Estimates for ideal, clean interfaces

| Compound | Functional | Remark | Work of separation [J/m²] |
|---|---|---|---|
| LaMg(100) [Pm3̄m] with a ScPt₃(111) [Pm3̄m] overlayer | ML-estimated r2SCAN+rVV10 | - | 3.3 |
| I-43d Y2C3(110) on Pnma LaInO3(001) | ML-estimated r2SCAN+rVV10 | this method failed a lab check: work of separation | 2.6 |
| P4/mmm CuAu(101) on Pm-3m LaZn(110) | ML-estimated r2SCAN+rVV10 | - | 2.5 |
| Pnma Nb2C(011) on I4/mmm NbGa3(001) | ML-estimated r2SCAN+rVV10 | - | 3 |
| P63/mmc Be(0001) on P42/mnm MnO2(101) | ML-estimated r2SCAN+rVV10 | this method failed a lab check: work of separation | 2.9 |
| BaMg₂As₂(101̄1) [P3̄m1] with an Y₃Ge₅(010) [Fdd2] overlayer | ML-estimated r2SCAN+rVV10 | this method failed a lab check: work of separation | 0.7 |
| ThSe₂(001) [Pnma] with a CaPtF₆(112̄0) [R3̄] overlayer | ML-estimated r2SCAN+rVV10 | - | 1.3 |
| Fm-3m HfC(100) on R-3m HgIn(11-20) | ML-estimated r2SCAN+rVV10 | - | 1.3 |
| Re(0001)–HfSi₂(111) interface | ML-estimated r2SCAN+rVV10 | this method has passed no lab check, and failed one on pairs that react | 4.2 |
| Pm-3m Sr3SnO(100) on Fm-3m KCl(100) | ML-estimated r2SCAN+rVV10 | this method failed a lab check: work of separation | 0.3 |
| R-3m Bi3Se4(0001) on F-43m SiGe(110) | ML-estimated r2SCAN+rVV10 | this method failed a lab check: work of separation | 1.4 |
| BaMg₂Bi₂(0001) [P3̄m1] with a Ta₂Si(101) [I4/mcm] overlayer | ML-estimated r2SCAN+rVV10 | this method failed a lab check: work of separation | 1.7 |